Estimates for ideal, clean interfaces

Within surrogate r²SCAN+rVV10, P213 ZrOS(110) on R-3m AgScO2(0001) is found to have a work of separation W_sep of 1.13 J/m^2. AgCd₂GaS₄ (100)/CaO (100) was studied in surrogate r²SCAN+rVV10, where its work of separation W_sep equals 0.71 J/m^2. I4/mmm TiH2(101) on Pnma NdGaO3(100) was studied in surrogate r²SCAN+rVV10 (remark: this method failed a lab check: work of separation), where its work of separation W_sep equals 1.66 J/m^2. Within surrogate r²SCAN+rVV10, Ta₂GaC (0001)/RbSmO₂ (101̄1) (remark: this method failed a lab check: work of separation) is found to have a work of separation W_sep of 0.69 J/m^2.